Q: What does ML-DFT-HSE06 give for BaGeWO6 (P312)?
A: The energy of formation is -2.3 eV per atom.

Task: estimate the ML-DFT-r2SCAN result for HfAlSnMo5 intermetallic (Pm-3n).
Answer: energy of formation -0.1 eV per atom

Q: What does ML-DFT-r2SCAN give for Mg7In8Ga4Ag4Ir2 (Pmm2)?
A: The energy of formation is -0.2 eV per atom.

Q: What does ML-DFT-r2SCAN give for titanium zinc copper antimonide (Ti15Zn2Cu6Sb7) (C2/m)?
A: The energy of formation is -0.4 eV per atom.